Estimates from a network trained on simulations for real and hypothetical materials (not calculations)

Ba3MgCa2W2O12 (space group P222) by ML-DFT-r2SCAN => electronic permittivity 4.16
Sr4MnSn5O16 (space group C2/m) by ML-DFT-r2SCAN => electronic permittivity by r2SCAN 3.79